Surrogate-model predictions

Formula; Symmetry; System; Theory; Result
diamond-cubic Ge; Fd-3m; P on Ge's site next to S on Ge's site; estimated hybrid DFT (HSE06); binding energy (positive if they attract) (Fermi level at the conduction band's bottom) 0.94 eV
wurtzite GaN; P63mc; interstitial Be next to interstitial O; surrogate hybrid DFT (HSE06); binding energy (positive if they attract) (between neutral defects) 3.99 eV
cubic In₂O₃; -; sulfur replacing oxygen complexed with zirconium replacing indium; ML-estimated hybrid DFT (HSE06); binding energy (positive if they attract) (S_O(+6) + Zr_In(+1) → S_O–Zr_In(+7)) -1.63 eV
β-Ga2O3; C2/m; Mo on Ga's site next to N on O's site; ML-predicted hybrid DFT (HSE06); binding energy (positive if they attract) (Mo_Ga(0) + N_O(-1) → Mo_Ga–N_O(-1)) 0.08 eV
HfO2; Pca21; Ba on Hf's site next to Zr on Hf's site; surrogate hybrid DFT (HSE06); binding energy (positive if they attract) (Ba_Hf(-2) + Zr_Hf(0) → Ba_Hf–Zr_Hf(-2)) 0.04 eV
m-ZrO₂; -; calcium replacing zirconium complexed with a zirconium-site vacancy; ML-hybrid DFT (HSE06); binding energy (positive if they attract) (Ca_Zr(0) + v_Zr(0) → Ca_Zr–v_Zr(0)) 1.23 eV
4H-SiC; -; silicon on the carbon site complexed with a chlorine interstitial defect; ML-hybrid DFT (HSE06); binding energy (positive if they attract) (Si_C(0) + Cl_i(-1) → Si_C–Cl_i(-1)) 0.22 eV
α-quartz SiO2; P3221; Be on Si's site next to Ga on Si's site; estimated hybrid DFT (HSE06); binding energy (positive if they attract) (between neutral defects) 1.52 eV